Neural-network predictions for real and hypothetical materials:

Q: What does ML-r2SCAN meta-GGA give for tetragonal Pd6Ca2Si [P4/mmm]?
A: The DOS at EF is 0.202 per eV per atom.

Task: estimate the ML-r2SCAN meta-GGA result for PrIr2W2 [Fddd].
Answer: DOS at EF 0.647 per eV per atom

Task: estimate the ML-r2SCAN meta-GGA result for HfMgCu4 [F-43m].
Answer: DOS at EF 0.295 per eV per atom

Task: estimate the ML-r2SCAN meta-GGA result for monoclinic AlZn4Sc5 [C2/m].
Answer: DOS at EF 0.675 per eV per atom

Q: What does ML-r2SCAN meta-GGA give for tetragonal SnNi4Ca2As3 [P-4m2]?
A: The DOS at EF is 0.572 per eV per atom.

Task: estimate the ML-r2SCAN meta-GGA result for monoclinic CaNb9 [P21/m].
Answer: DOS at EF 1.18 per eV per atom

Task: estimate the ML-r2SCAN meta-GGA result for orthorhombic GaPt2Sm [Pnma].
Answer: DOS at EF 0.488 per eV per atom

Task: estimate the ML-r2SCAN meta-GGA result for monoclinic Pt2Rh3Sc2 [P21/m].
Answer: DOS at EF 0.698 per eV per atom

Q: What does ML-r2SCAN meta-GGA give for BaAgGa11 [C2/m]?
A: The DOS at EF is 0.342 per eV per atom.

Q: What does ML-r2SCAN meta-GGA give for hexagonal Ta2Cu3Hf3 [P63/mcm]?
A: The DOS at EF is 0.83 per eV per atom.

Q: What does ML-r2SCAN meta-GGA give for orthorhombic IrZrHf2 [Cmcm]?
A: The DOS at EF is 1.01 per eV per atom.

Task: estimate the ML-r2SCAN meta-GGA result for La16Zn4Co6Ag5Pt3 [R3m].
Answer: DOS at EF 0.74 per eV per atom

Task: estimate the ML-r2SCAN meta-GGA result for Ca12Ga2Cu9Pd [P3m1].
Answer: DOS at EF 0.552 per eV per atom

Task: estimate the ML-r2SCAN meta-GGA result for rhombohedral AlMn8Nb3 [R3m].
Answer: DOS at EF 0.77 per eV per atom

Q: What does ML-r2SCAN meta-GGA give for orthorhombic Ti2Sc3La [Pmc21]?
A: The DOS at EF is 1.01 per eV per atom.

Task: estimate the ML-r2SCAN+rVV10 result for BaSrCuZn [R3m].
Answer: DOS at EF 0.78 per eV per atom

Q: What does ML-r2SCAN meta-GGA give for rhombohedral Al7Au3Sm [R-3c]?
A: The DOS at EF is 0.175 per eV per atom.

Q: What does ML-r2SCAN meta-GGA give for hexagonal Rh2AlTi [P-6]?
A: The DOS at EF is 0.464 per eV per atom.

Q: What does ML-r2SCAN meta-GGA give for tetragonal Co2ScSi [P4/mmm]?
A: The DOS at EF is 0.280 per eV per atom.

Q: What does ML-r2SCAN meta-GGA give for EuNiAl4Sn2 [P4/mmm]?
A: The DOS at EF is 0.229 per eV per atom.

Q: What does ML-r2SCAN meta-GGA give for monoclinic AgAlAu2 [Pm]?
A: The DOS at EF is 0.255 per eV per atom.

Q: What does ML-r2SCAN meta-GGA give for orthorhombic In2BaGe2 [Pnma]?
A: The DOS at EF is 0.089 per eV per atom.

Task: estimate the ML-r2SCAN meta-GGA result for monoclinic La2FeSc8 [C2/m].
Answer: DOS at EF 1.04 per eV per atom

Task: estimate the ML-r2SCAN meta-GGA result for tetragonal CrCoN2 [I-42d].
Answer: DOS at EF 0.216 per eV per atom